Estimates, from a fitted model

For each compound: ML-estimated band gap [eV]; ML-estimated Debye temperature Θ_D [K]
Cs2TiAg2Se4 | 2.02 162
CuIn0.4Al0.6S2 (No. 122) | 2.41 324
C0.96N0.04 | 2.09 1011
ZnAl4As4S | 2.20 361
Nb2Tl4O11 | 2.45 311
La2GePbO6 | 3.40 316
Cd12Zr17(Al4O29)2 (P-4) | 4.52 484
Tl3SbS2.94Ge0.06 | 1.79 121